Every entry in this file is a machine-learned estimate of what the listed functional would return, not a calculated or measured result. Some random noise has been added.

The ML-estimated HSE06 result for the neutral-pair binding energy (positive when the pair is more stable than its separate neutral parts) of an adsorbed Ni atom adjacent to the O adatom in monolayer MoSe2 is 1.6 eV.
We consider a single Ni interstitial paired with the Ti interstitial at nearest-neighbour distance in bulk 2H-MoS2, for which the ML-estimated HSE06 binding energy (separated minus paired, all defects neutral) is about 0.8 eV.
Applied to a single Ta atom replacing Al in the first coordination shell of a single Ru interstitial in θ-Al2O3, ML-estimated HSE06 gives the binding energy (drop in energy from two distant neutral defects to one neutral pair) as about 2.7 eV.
If ML-estimated HSE06 is used for substitutional Sb on the O site and substitutional Nb on the Sr site in adjacent positions in the tetragonal SrTiO3 lattice, the resulting pairing energy (isolated neutral defects minus neutral pair, positive if bound) is 4.2 eV.
Estimated defect-pair binding energy for the B_i defect with Sr substituting for C as its nearest neighbour in C (remark: all defects neutral) (ML-estimated HSE06): 6.0 eV.
For the association energy (energy released on pairing, with all species neutral) for In2O3 (Ia-3) containing a single Sb atom replacing In and Bi occupying one O site as nearest neighbours, the ML-estimated HSE06 value is 0.3 eV.
ML-estimated HSE06 pair stabilization energy (energy saved by combining two neutral defects into a neutral complex) for the Co interstitial and substitutional Ni on the Ge site in adjacent positions in the rutile GeO2 lattice: 3.59 eV.
For a complex of Mn at a site normally held by C and substitutional Br at nearest-neighbour separation in diamond, the ML-estimated HSE06 pair binding strength (energy by which the neutral pair lies below its separate neutral constituents) is 5.78 eV.
In the case of zinc-blende BAs with the Cu interstitial sitting right next to a single Y atom replacing B, the pair binding energy (energy of the isolated neutral defects minus that of the neutral pair) from ML-estimated HSE06 is 1.1 eV.
With the ML-estimated HSE06 functional, the binding energy (energy released when two neutral defects form a neutral pair) for Na occupying one Ga site in the first coordination shell of the Zn_Ga substitutional defect in zinc-blende GaP works out to about 0.6 eV.
Entry for one Pt atom in an interstitial position as a nearest neighbour of O at an interstitial site in Hf0.5Zr0.5O2 in hafnia's polar orthorhombic form, with Hf and Zr in alternate (001) planes: ML-estimated HSE06 binding energy (energy released when two neutral defects form a neutral pair) = about 3.61 eV.
